# ML estimates (not first-principles results)

SbAsP2O2F12 [P1]; ML-r2SCAN meta-GGA; optical dielectric constant calculated with r2SCAN: 2.03
Fd-3m LaMg2(111) on F-43m GaAs(111)A, fit 2; ML-r2SCAN+rVV10 (remark: this method failed a lab check); interface separation energy: 2.16 J/m²
B₁₄Ni₅₁Ta₁₀W₂₅ glass; ML-r2SCAN meta-GGA (remark: a learned potential made the glass); volumetric mass density: 13.30 g/cm^3
RuRhGe2 [Cm]; ML-r2SCAN meta-GGA; E_form: -0.33 eV/atom
K₃ReClF₆ [P4/mbm, #127]; ML-r2SCAN meta-GGA; εs: 5.91
In₀.₀₆₂₅Al₀.₇₅Ga₀.₁₈₇₅As₀.₇₅P₀.₂₅/MgS, strained to InAs (001); ML-HSE06 + spin-orbit coupling (remark: this method failed a lab check); CBO (second layer − the first layer): 0.52 eV
CuInS₂(110) with a LiC(101) overlayer; ML-r2SCAN+rVV10 (remark: this method failed a lab check); interface separation energy: 0.70 J/m²
SrPd₄Ge₆ [P6̄m2, #187], (202̄1) surface plane; ML-r2SCAN meta-GGA; surface energy γ: 0.80 J/m²
V in Ta at 550 K; ML-r2SCAN meta-GGA; ΔG_seg at grain boundaries: -0.36 eV
In₈CuPtAu₂ [P1, #1]; ML-r2SCAN meta-GGA; plasma frequency ωp: 5.85 eV
amorphous Si63Ti22B15 oxide; ML-r2SCAN+rVV10 (remark: a learned potential made the glass); E-modulus: 56 GPa
K₃Na(SeO₄)₂ (tripotassium sodium diselenate) [C2/c, #15]; ML-r2SCAN meta-GGA; optical dielectric constant calculated with r2SCAN: 2.44
Ca₄UMo₃O₁₆ [P1̄, #2]; ML-GW (G₀W₀@r2SCAN); predicted VBM–CBM gap: 5.02 eV
Cr [Im-3m], dilute Ti solute; ML-r2SCAN meta-GGA; solution energy relative to the elemental solute: 0.39 eV
Mo₃PbCO₃F₁₀ [P1̄, #2]; ML-r2SCAN+U and HSE06; εs: 9.5
Y2Ir3Ge [P63/mmc]; ML-r2SCAN meta-GGA; plasma frequency ωp: 3.27 eV
PdGe₂ [I4₁/acd, #142]; ML-r2SCAN meta-GGA; shear modulus G: 31.5 GPa
Al₅C₃N(0001) covered by Al(111); ML-r2SCAN+rVV10 with HSE06 band edges (remark: this method failed a lab check); Schottky barrier height for electrons: 0.67 eV
Gd₃Os₂O₁₀ [P1̄, #2]; ML-HSE06 hybrid DFT; high-frequency dielectric constant: 6.31
Ti3GaC [Cmcm], (010) surface; ML-r2SCAN meta-GGA; E_vac − EF: 4.16 eV
Al₀.₃₁₂₅Ga₀.₆₈₇₅P/In₀.₃₁₂₅Ga₀.₆₈₇₅P, strained to GaAs (001); ML-HSE06 + spin-orbit coupling (remark: this method failed a lab check); CBO (second layer − the first layer): 0.29 eV
LaOCl(001) covered by Cu(001); ML-r2SCAN+rVV10 with HSE06 band edges; Schottky barrier height for electrons: 1.57 eV
Mg₄Al₂SiTe₇S₂ [C2/m, #12]; ML-HSE06 hybrid DFT; predicted VBM–CBM gap: 1.69 eV
Ca-ended CaSnO₃(010) covered by W(110); ML-r2SCAN+rVV10 (remark: this method failed a lab check); work of interfacial separation per unit area: 1.44 J/m²